These calculated values have been blurred a little, so none is exact

Q: What does approximate HSE06 give for Si at a Zr site beside substitutional Mg on the Zr sublattice in monoclinic ZrO2 (P21/c) (remark: the host may rearrange around Mg_Zr–Si_Zr(0))?
A: The ε(0/-2) referenced to the valence band edge is 1.29 eV.

Q: What does approximate HSE06 give for the V_O defect directly beside the N_O substitutional defect in polar orthorhombic HfO2 (Pca21) (remark: a level of N_O–v_O may be missing)?
A: The location of ε(+1/0) above the valence band edge is 4.09 eV.

Q: What does approximate HSE06 give for a Si_La substitution paired with Y at a La site in hexagonal La2O3 (remark: Si_La–Y_La(-1) has rearranged away from the named sites; the host may rearrange around Si_La–Y_La(-1))?
A: The fixed-charge binding energy (q = -1) is 0.02 eV.

Task: estimate the approximate HSE06 result for a single As atom replacing N as a nearest neighbour of the N_i defect in wurtzite GaN (remark: As_N–N_i(+3) has rearranged away from the named sites).
Answer: association energy for As_N(+1) + N_i(+2) → As_N–N_i(+3) 1.37 eV

Task: estimate the approximate HSE06 result for a single Si vacancy and Ga at a site normally held by Si side by side in 4H-SiC (P63mc) (remark: Ga_Si–v_Si(-4) may not be converged; Ga_Si–v_Si can rearrange into a lower defect).
Answer: thermodynamic -3/-4 level above the valence band 2.68 eV

Task: estimate the approximate HSE06 result for Zn at a site normally held by Si and Zn occupying one Si site on neighbouring sites in Si-I.
Answer: thermodynamic charge transition level (-1/-2) from the valence band 0.55 eV

Task: estimate the approximate HSE06 result for Al on Hf's site next to Al on Zr's site in HfZrO4 (Pc) (an ordered alloy).
Answer: binding energy evaluated at the conduction band's bottom 0.01 eV

Q: What does approximate HSE06 give for the Ag_Zn-S_O complex in wurtzite ZnO?
A: The energy of the +3/0 transition above the valence band top is 0.96 eV.

Task: estimate the approximate r2SCAN result for Cl_i in charge state +1 in β-Ga2O3.
Answer: activation energy for migration (along [0 1 0]) 0.18 eV

Task: estimate the approximate HSE06 result for the C_As-O_As pair in zinc-blende AlAs.
Answer: 0/-2 thermodynamic level (from VBM) 1.88 eV

Task: estimate the approximate HSE06 result for aluminum at a carbon site next to sulfur on the carbon site in cubic diamond (C).
Answer: binding energy (positive if they attract) (Al_C(-1) + S_C(+2) → Al_C–S_C(+1)) 2.69 eV

Task: estimate the approximate r2SCAN result for vacancy-mediated As diffusion in ZnTe (F-43m) (zinc-blende, on Te's site, paired with a vacancy of Te, charge -1).
Answer: diffusion barrier (in all three dimensions) 2.33 eV